1. Zn8Te7BrO7F (space group P-3m1): ML-HSE06 predicted smallest direct band-gap energy E_g,dir 0.92 eV
2. KGaS5 (space group Ibam), (100) surface, from the bulk band edges: ML-r2SCAN E_vac − E_CBM 3.18 eV
3. RuGa on an O-terminated diamond(001) substrate: ML-r2SCAN with HSE06 band edges (remark: this method failed a lab check) Schottky barrier height for holes 1.89 eV
4. Y3IrAl5 (space group P-62m): ML-r2SCAN optical absorption per unit volume of a small spherical particle in water between 700 and 1350 nm 5.32 μm²/μm³